Surrogate-model predictions

formula; symmetry; case; functional; result
InP; -; Cr interstitial in charge state +3, zinc-blende; ML-predicted HSE06; long-range migration barrier 1.51 eV
SiC; F-43m; P interstitial [0], 3C; estimated r2SCAN; energy barrier for diffusion (excluding formation) 1.46 eV
AlAs; F-43m; Mo interstitial in charge state 0, zinc-blende; estimated r2SCAN; migration enthalpy 1.59 eV
rhombohedral LaAlO3; -; Au in interstitial configuration with charge +3; surrogate r2SCAN; long-range migration barrier 2.2 eV
TiO2; P42/mnm; Fe(Ti) diffusing via V(Ti) [0], rutile; estimated HSE06; migration enthalpy 1.85 eV
BeO; P63mc; Pt_i(0), wurtzite; surrogate HSE06; long-range migration barrier 1.1 eV
Y3Al5O12; Ia-3d; +3 state of interstitial As atoms, garnet; ML-HSE06; diffusion barrier 1.23 eV
HfO2; P21/c; Se_int(0), monoclinic; estimated HSE06; long-range migration barrier 2 eV
Si; Fd-3m; +1 state of Si-site Cd with an adjacent Si vacancy, diamond-cubic; surrogate r2SCAN; activation energy for migration 1.4 eV
In2O3; Ia-3; He migration by the interstitial mechanism, bixbyite, charge +2; ML-estimated r2SCAN; migration barrier 1.1 eV
SnO2; -; interstitially diffusing Cr in the +1 charge state, rutile; ML-estimated r2SCAN; energy barrier for diffusion (excluding formation) 0.44 eV
zinc-blende BAs; -; interstitial Be atom in charge state 0; ML-r2SCAN; long-range migration barrier 1.02 eV
zinc-blende ZnTe; -; P atom at an interstitial site [0]; ML-predicted r2SCAN; migration barrier 0.5 eV
SnO; -; In atom at an interstitial site carrying total charge +3, tetragonal; ML-predicted HSE06; migration barrier 0.81 eV
La2O3; P-3m1; Pd migration by the interstitial mechanism, hexagonal, charge +2; ML-estimated r2SCAN; migration barrier 1.51 eV
Al2O3; R-3c; interstitial P atom in the +3 charge state, corundum; surrogate r2SCAN; rate-limiting migration barrier 2.85 eV